Rough figures, taken from calculations and perturbed at random

## garnet Y3Al5O12, Cu_i carrying total charge +1
approximate HSE06 results
migration barrier (in all three dimensions): 0.15 eV

## BAs, Ga_int, q = +1, zinc-blende
approximate r2SCAN results
remark: r2SCAN's barrier changed by -0.38 eV from the smaller supercell to the larger, so it may not be converged in the cell's size; In r2SCAN a form with the displaced host atom further from the guest, or the host further rearranged, lies up to 0.8 eV below the lowest compact form; The lowest form's or the saddle's largest moves, in the smaller cell and then in HSE06, add up to over 0.8 Å, so HSE06's value is less sure
kinetic barrier to long-range diffusion (in all three dimensions): 0.89 eV

## HfO2 in P21/c, S_O–V_O complex, q = 0, monoclinic
approximate HSE06 results
diffusion barrier (within the (1 0 0) plane): 3.07 eV

## ZnSe in F-43m, +1 state of diffusing Ti interstitials, zinc-blende, unpaired electrons: 3
approximate r2SCAN results
remark: The search reached its limit of time before it had tried every likely hop, so a lower path is likelier than usual; If the spin changes on the way, to 1 unpaired electrons, the barrier in r2SCAN could be as low as 1.28 eV
rate-limiting migration barrier (in all three dimensions): 1.47 eV

## wurtzite GaN, B substituting Ga and migrating via a Ga vacancy in charge state -3
approximate r2SCAN results
long-range migration barrier (in all three dimensions): 2.11 eV

## Ti, mobile interstitial H, hcp
approximate r2SCAN results
migration energy (in all three dimensions): 0.67 eV

## Si3N4 in P63/m, Fe migration by the interstitial mechanism, β-phase, charge +1, unpaired electrons: 3
approximate r2SCAN results
migration barrier (along [0 0 1]): 0.45 eV

## Sc2O3, S atom at an interstitial site [-2], bixbyite
approximate r2SCAN results
remark: In r2SCAN a form with the displaced host atom further from the guest, or the host further rearranged, lies up to 1.1 eV below the lowest compact form
hopping barrier for long-range diffusion (in all three dimensions): 1.41 eV